Estimates, from a fitted model

# ML-estimated forbidden gap [eV]; ML-estimated total thermal conductivity [W m⁻¹ K⁻¹]; ML-estimated static dielectric constant
Cs$_2$AgBi$_{0.29}$Sb$_{0.71}$Cl$_6$, 2.67 0.39 11.8
Pr$_{1.6}$Nd$_{0.4}$O$_3$, 4.23 1.9 24.9
GaSnAsSe, 0.74 4.2 15.1
CeBr$_{2.7}$Cl$_{0.3}$, 3.84 0.77 9.2
Cd0.75Mg0.25Se [P63mc], 2.30 3.2 8.7
Ag$_2$MgGeS$_4$, 2.73 0.66 7.9
CaMnSi0.03Ge0.97, 0.62 4.0 21.9
Sr$_4$As$_2$Se$_6$O$_{21}$, 4.41 1.3 9.2